Neural-network predictions for real and hypothetical materials (not calculations):

ML-DFT-r2SCAN run on AuMn4B4 (Immm, no. 71) finished: largest spin moment within a sphere = 2.8 μB
ML-DFT-r2SCAN run on Pd4Y3B4 (Immm, no. 71) finished: elastic constant (C66) = 67 GPa
ML-DFT-r2SCAN run on Ca6TiO8 (Ibam) finished: estimated least direct gap slope with log volume = -1.1 eV
ML-DFT-r2SCAN run on Ni2Au4AlIn (R-3m) finished: Young's modulus = 66 GPa